README: all listed values are machine-learned estimates of what the stated method would give and should not be cited as calculations or measurements. Some random noise has been added.

The ML-predicted HSE06 data give the attachment energy (one extra neutral interstitial joining a neutral cluster, positive if bound) for Ge (Fd-3m) containing an extra F atom between lattice sites attached to a dopant-vacancy complex of composition B2V as 2.8 eV.
In the ML-predicted r2SCAN+rVV10 description of an overlayer of NiAl(110) on Al-ended Ti2AlC(0001) (211 MAX structure) with N at a coverage of 0.25 ML at the buried interface (remark: this method has passed no lab check, and failed one on pairs that react), the relaxed adhesion energy (work per area to split the interface, minimized over which surface keeps the impurity) is 1.9 J/m2.
The ML-predicted r2SCAN+rVV10 data give the relaxed separation energy per unit area for YOF(0001) (rhombohedral oxyfluoride structure) coated with NiAl(110), with F at a dose of 4.0e14 cm^-2 at the boundary (remark: this method failed a lab check: a work of adhesion's change between two substrates) as 0.7 J/m2.
In the case of the Hf_i defect at the interface between amorphous Y2Zr2O7 and Si3Ge(001) (remark: an idealized interface; a learned potential made the glass), the segregation energy from ML-predicted r2SCAN is about -2.8 eV.
As for germanium with a substitutional Ru atom sitting right next to substitutional Ta (remark: all defects neutral), the defect-pair binding energy with ML-predicted HSE06 comes out at 1.9 eV.
Result for WSe2 (P63/mmc) containing an extra Zr atom between lattice sites and one Cl atom in place of a host Se atom as nearest neighbours (remark: all defects neutral), ML-predicted HSE06 level, defect-defect binding energy: 0.1 eV.
For a system consisting of Y2O3 containing Pt occupying one Y site and Te on the O sublattice as nearest neighbours, the ML-predicted HSE06 binding energy (energy released when two neutral defects form a neutral pair) is about 2.3 eV.
ML-predicted HSE06 predicts the neutral-state binding energy for substitutional Sb on the O site and H at a site normally held by O side by side in rhombohedral LaAlO3 to be 0.6 eV.
Property: segregation energy (negative when the best interface site is more stable than a site inside the semiconductor); system: Be occupying one Si site at the interface that Si(110) forms with Pt (fcc) (remark: an idealized interface); ML-predicted r2SCAN value: -2.38 eV.
With ML-predicted HSE06, the binding energy (neutral pair relative to its separate neutral parts, positive if bound) for the Ca_Si substitutional defect with one Ni atom in an interstitial position as its nearest neighbour in Si (Fd-3m) is about 2.4 eV.
